Estimates, from a fitted model

# ML-estimated bandgap [eV]; ML-estimated Debye temperature [kelvin]; ML-estimated volume modulus [GPa]; ML-estimated elastic modulus [GPa]
Cr0.95Ga0.05O3: 1.4, 262, 20.5, 28.1
LiBr0.26Cl0.74: 8.2, 350, 31.9, 47.6
CsRbSb2Se8: 1.7, 145, 15.7, 22.4
AlSbH9C3Cl3: 4.3, 193, 8.5, 11.1
Ag2IrO3: 0.59, 225, 133, 73
CsSb2SeSi6: 1.1, 265, 39.7, 63
Sr0.59Mn0.41As: 0.45, 246, 49.9, 76
La11Cd3In3S24: 2.6, 258, 60, 71